Properties predicted by machine learning for real and hypothetical materials:

Crystal & Space group & Case & Theory & Remark & Result \\
\hline
monoclinic CuH$_{16}$C$_{6}$Br$_{4}$N$_{2}$F$_{6}$ & C2 & - & ML-r2SCAN+rVV10 & - & estimated energy gap 1.1 eV \\
HfSe$_{3}$(001) (P2$_{1}$/m) deposited on Mg$_{2}$NF(001) (I4$_{1}$/amd) & - & - & ML-r2SCAN+rVV10 with HSE06 band edges & - & ΔE$_{v}$ (film relative to the substrate) 0.1 eV \\
junction between β-AlGaO$_{3}$ and β-(Al$_{x}$Ga$_{1-x}$)$_{2}$O$_{3}$ (x = 0.375) (substrate: β-In$_{0.25}$Ga$_{1.75}$O$_{3}$(001)) & - & - & an ML model of a dielectric-dependent hybrid + spin-orbit coupling & this method failed a lab check & ΔE$_{c}$ (second layer relative to the first layer) -0.3 eV \\
orthorhombic Cs$_{2}$Al$_{2}$O$_{3}$(O$_{2}$) & Cmcm & - & ML-r2SCAN+rVV10 & - & effective mass of electrons 1.6 m0 \\
cubic FeNi$_{3}$ (111) & Pm$\bar{3}$m & - & an ML model of the study of adsorption in HSE06+D4 (starting from r2SCAN's structures) & - & ΔE$_{ads}$(H$_{2}$O) at the HSE06-D4 level -0.6 eV \\
orthorhombic Li$_{3}$P$_{7}$ & P2$_{1}$2$_{1}$2$_{1}$ & O$_\text{P}$, optimal growth conditions for forming the defect & ML-r2SCAN with HSE06 band edges & further charges may be stable & energy of defect formation with the Fermi level at the gap centre 2.4 eV \\
tetragonal LaUO$_{2}$I$_{2}$ & P4mm & - & ML-r2SCAN+rVV10 & - & E$_{form}$ -2.8 eV atom⁻¹ \\
amorphous Zn51Ti20Nb17Ta12 oxide & - & - & ML-r2SCAN+rVV10 & a learned potential made the glass & energy of formation ΔE$_{f}$ -2.5 eV atom⁻¹ \\
cubic TaCo$_{4}$Zn & F$\bar{4}$3m & - & ML-r2SCAN & - & E$_{form}$ -0.1 eV atom⁻¹ \\
rhombohedral HfCd$_{2}$Ga$_{9}$ & R$\bar{3}$m & - & ML-r2SCAN & - & modulus of rigidity (G) 17 GPa \\
Nb3Pb on H-terminated diamond(001) & - & - & ML-r2SCAN & - & γ$_{int}$ 1.3 J/m^2 \\
orthorhombic Ca$_{4}$Ga$_{6}$Cu$_{4}$P$_{3}$Pd$_{3}$ & Imm2 & - & ML-r2SCAN & - & modulus of rigidity (G) 41 GPa \\
monoclinic CuFeGaGeO$_{6}$ & Cm & - & ML-r2SCAN+U & - & K$_{0}$ 167 GPa \\
Pnma PtSi(011) on Pnma Sr3GeO(010), fit 3 & - & - & ML-r2SCAN+rVV10 with HSE06 band edges & this method failed a lab check & barrier height Φ$_{Bn}$ 0.9 eV \\
monoclinic CsGaC$_{9}$Te$_{2}$ (100) & P2/m & - & ML-r2SCAN & - & WF 3.5 eV \\
rock-salt YO & - & - & ML-r2SCAN & - & modulus of rigidity (G) 79 GPa \\